ML-HSE06 gives Cu2Ca2Li3Na3S6 in R3m a clamped-ion dielectric permittivity ε(∞) of 4.47.